# ML estimates for materials that may not exist (not first-principles results)

Calculations on rhombohedral MnTiO3 (R-3, #148) with ML-r2SCAN+U, with HSE06's ε∞ yield a low-frequency dielectric constant of 22.2.

Calculations on cubic Pd12Zn3Si4 (I-43d, #220) with ML-DFT (r2SCAN) yield an enthalpy of formation of -0.55 eV per atom.

With ML-r2SCAN+rVV10, we obtain for 92.5HfO2–5.4Al2O3–2.2Ga2O3 glass (mol%) (remark: a learned potential made the glass) a gravimetric density of 8.90 g/cm^3.

With ML-hybrid DFT (HSE06), we obtain for TlCr3O8 (C2/m) an ε_inf of 4.19.

Calculations on amorphous Lu51Ta28Hf21 oxide with ML-r2SCAN+rVV10 (remark: a learned potential made the glass) yield an E-modulus of 121 GPa.

With ML-DFT (r2SCAN), we obtain for a Mg3Al gate electrode on Al2O3 (remark: a learned potential made the glass; this method failed a lab check) an effective work function of 3.39 eV.

Calculations on tetragonal Mg3Ru4 (I4/mmm, #139) with ML-DFT (r2SCAN) yield an ωp of 3.71 eV.

Calculations on orthorhombic Mo5HgB4 (Pmmm, #47) with ML-DFT (r2SCAN) yield an enthalpy of formation of -0.26 eV per atom.